formula & space group & functional & formation energy [eV per atom] \\
\hline
Zr$_4$Si$_4$As$_2$SeS & P4/nmm, #129 & ML-DFT (r2SCAN) & -1.08 \\
ScTeI2 & R-3m & ML-r2SCAN+rVV10 & -1.14 \\